# Learned estimates of DFT results for known or invented materials (not calculations)

With ML-r2SCAN, we obtain for the (10-10) surface of Cu2SbGdO4 [P-3m1] an ionization energy of 4.6 eV.